Formula  Symmetry  Case  Method  Remark  Result
rhombohedral GeTe (11-20)/cubic SrO (100) interface  -  -  ML-r2SCAN+rVV10  -  closest atomic contact across the interface 1.87 Å
Si13H9BrN2O6  No. 2  -  ML-r2SCAN+rVV10  -  estimated direct band gap with SOC 2.68 eV
Co2YNdGe6  No. 71  -  ML-r²SCAN  -  transverse sound velocity 2.89 km/s
TaNbS3  No. 11  -  ML-r²SCAN  -  ε2^inter(3 eV) 9.8
Sc7N8  No. 2  -  ML-r²SCAN  -  C44 111.4 GPa
Sc3Cr3Sb4  I-43d  at 300 K  ML-r²SCAN  -  phonon thermal conductivity 2.16 W/m-K
amorphous Co69B26Sc5  -  -  ML-r²SCAN  a learned potential made the glass  mean coordination 12.0
SrNi2Pt3  P6/mmm  -  ML-r²SCAN  -  C13 105 GPa
Al4Te2S2Br2ClF  Cm  -  ML-r2SCAN+rVV10 shifted to the HSE06 gap  -  optical anisotropy Δn in the long-wavelength limit 0.160
Ir2Hf2SeS7  No. 12  -  ML-r²SCAN  -  C66 26.5 GPa
La3Ge5Pd3Au7  No. 83  -  ML-r²SCAN  -  ε2^inter(5 eV) 7.57
Sn2Hf6O  No. 128  -  ML-r²SCAN  -  B/G 4.32
NaKN2O4  No. 43  -  ML-r²SCAN  -  absolute hydrostatic piezoelectric constant dh 1.26 pC/N
ScRbGeS3  No. 6  -  ML-r2SCAN+rVV10 shifted to the HSE06 gap  -  optical anisotropy Δn in the long-wavelength limit 0.48
VSiO4  No. 14  -  ML-r2SCAN+U  -  vibrational Helmholtz energy A_vib at 50 K 91.1 meV atom⁻¹
CaSr3Si2O8  No. 148  temp. 300 K  ML-r²SCAN  -  median mean free path of heat carriers 2.01 nm